Values estimated by a neural network for real and hypothetical materials (not calculations)

ML-r2SCAN gives crystalline Zr3TaN4 on amorphous HfO2 (remark: a learned potential made the glass; this method failed a lab check) an eWF of 4.45 eV. an ML model of an optimally tuned hybrid with spin-orbit coupling predicts that tetragonal MgF$_{2}$ (P4$_{2}$/mnm, no. 136) has an estimated bandgap of 11.26 eV.